crystal	space group	theory	plasma frequency ωp [eV]
Lu6IrSn2	P-1	ML-r2SCAN	1.8